Output of a DFT surrogate for possibly hypothetical materials (not first-principles results)

Calculations on 1L SnSe2/Pd (100) with ML-r2SCAN+rVV10 yield a work of adhesion W_adh for rigid separation of 2.59 J/m².
Calculations on the YF3 (010)–Ir (111) interface with ML-r2SCAN+rVV10 with HSE06 band edges yield an n-type SBH of 4.54 eV.
Calculations on the lorándite TlAsS2 (001)/cubic Nb3Al2C (100) interface with ML-r2SCAN+rVV10 (remark: this method failed a lab check) yield a separation work of 2.60 J/m².
With ML-r2SCAN+rVV10, we obtain for Fr3K9Ag2Rh2S10 (101) (space group P1) a valence band maximum below the vacuum level of 2.68 eV.
Calculations on Ag2Mn2GaTe5 (010) (space group P2_1) with ML-r2SCAN yield a γ_surf of 0.25 J/m².
With ML-r2SCAN+rVV10 with HSE06 band edges, we obtain for I4/mcm AgAuF4(100) on F-43m ZnSe(110) a valence band offset ΔEv (positive if lower in the substrate) of -1.30 eV.
With ML-r2SCAN, we obtain for ZrCuGa (space group P63/mmc) a predicted E_gap of 0.00 eV.
Calculations on the TaB (111)–Rh (001) interface with ML-r2SCAN+rVV10 (remark: this method failed a lab check) yield an ideal work of separation (W_sep) of 5.53 J/m².
With ML-r2SCAN, we obtain for a-Ge0.38Sb0.29Te0.18S0.15 (remark: a learned potential made the glass) a static relative permittivity εr of 31.2.
Calculations on Na2Nb2MoS6 (space group R32) with ML-r2SCAN yield an effective hole mass of 0.91 mₑ.
Calculations on NaSc3La5V6N15 (space group C2) with ML-PBEsol yield a shear modulus μ of 85 GPa.
With ML-HSE06, we obtain for Rb2Sc2HfTe6 (20-1) (space group C2/m) (from the bulk band edges) a valence band maximum below the vacuum level of 4.12 eV.